These calculated values have been blurred a little, so none is exact.

The approximate r2SCAN meta-GGA prediction for the highest transition-state energy among solute hops of Ca migration by the vacancy mechanism in In2O3 (Ia-3, bixbyite, on In's site, paired with a vacancy of In, charge -4) (remark: The guest and the vacancy have formal charges of one sign, so they may repel, and be kept together only by the definition) is about 2.69 eV.
As for diffusion of oxygen-site chlorine via oxygen vacancies in corundum Al2O3 (R-3c, rhombohedral, q = +3), the highest transition-state energy among solute hops with approximate r2SCAN meta-GGA comes out at 1.4 eV.
Here the highest transition-state energy among solute hops for diffusion of magnesium-site lithium via magnesium vacancies in rock-salt MgO (Fm-3m, cubic, q = -3) (remark: The guest and the vacancy have formal charges of one sign, so they may repel, and be kept together only by the definition) is given by approximate r2SCAN meta-GGA as about 0.97 eV.
Density functional theory with approximate r2SCAN meta-GGA puts the highest transition-state energy among solute hops for diffusion of gallium-site silicon via gallium vacancies in zinc-blende GaSb (F-43m, cubic, q = -2) at about 2.1 eV.
The approximate HSE06 hybrid DFT number for the highest transition-state energy among solute hops of diffusion of arsenic-site sulfur via arsenic vacancies in zinc-blende AlAs (F-43m, cubic, q = +2) (remark: The guest and the vacancy have formal charges of one sign, so they may repel, and be kept together only by the definition) is about 2.0 eV.
